Estimated by a model fitted to DFT

{"formula": "tetragonal tin monoxide", "case": "interstitial vanadium diffusion, +5 charge state", "xc": "surrogate r²SCAN", "migration barrier [eV]": 1.06}
{"formula": "rutile tin dioxide", "case": "defect pair of a Nb dopant on a Sn site and a Ta dopant on a Sn site", "xc": "estimated HSE", "complex binding energy (neutral pair from neutral constituents, positive if bound) [eV]": -0.22}
{"formula": "gallium nitride", "case": "defect pair of a Hf dopant on a Ga site and a P dopant on a N site", "xc": "ML-HSE", "complex binding energy (neutral pair from neutral constituents, positive if bound) [eV]": -0.22}
{"formula": "m-hafnia", "case": "defect pair of a La dopant on a Hf site and the N interstitial", "xc": "ML-predicted HSE", "complex binding energy (La_Hf⁻ + N_i²⁺ → (La_Hf–N_i)⁺, positive if bound) [eV]": 0.92}
{"formula": "monoclinic HZO", "sg": "Pc", "case": "defect pair of a Ga dopant on an O site and a Zn dopant on a Zr site, an ordered alloy", "xc": "ML-estimated HSE", "remark": "shallow levels aren't counted", "transition level ε(3-/2-) measured down from the CBM [eV]": 1.82}
{"formula": "WS2", "sg": "P63/mmc", "case": "As migration by the interstitial mechanism, bulk 2H, charge -1", "xc": "ML-predicted r²SCAN", "migration barrier [eV]": 1.01}
{"formula": "2H-tungsten diselenide", "sg": "P63/mmc", "case": "defect pair of a P dopant on a Se site and a Ti dopant on a W site", "xc": "surrogate HSE", "complex binding energy (P_Se⁰ + Ti_W⁰ → (P_Se–Ti_W)⁰, positive if bound) [eV]": 0.2}
{"formula": "α-Al2O3", "sg": "R-3c", "case": "Fe on Al's site next to Ge on Al's site", "xc": "estimated HSE", "complex binding energy (Fe_Al²⁻ + Ge_Al²⁻ → (Fe_Al–Ge_Al)⁴⁻, positive if bound) [eV]": -0.55}
{"formula": "beta-silicon nitride", "case": "defect pair of a Na dopant on a Si site and a P dopant on a Si site", "xc": "ML-HSE", "complex binding energy (Na_Si⁰ + P_Si⁺ → (Na_Si–P_Si)⁺, positive if bound) [eV]": 0.92}
{"formula": "germanium", "case": "defect pair of substitutional Te and the Be interstitial", "xc": "ML-predicted HSE", "complex binding energy (Te_Ge²⁺ + Be_i⁰ → (Te_Ge–Be_i)²⁺, positive if bound) [eV]": 0.56}
{"formula": "tetragonal zirconium dioxide", "case": "interstitial Ta diffusion, +3 charge state", "xc": "ML-estimated r²SCAN", "migration barrier [eV]": 1.94}
{"formula": "h-boron nitride", "sg": "P63/mmc", "case": "defect pair of a Hf dopant on a B site and a Zr dopant on a B site", "xc": "surrogate HSE", "complex binding energy (Hf_B⁻ + Zr_B⁻ → (Hf_B–Zr_B)²⁻, positive if bound) [eV]": 0.94}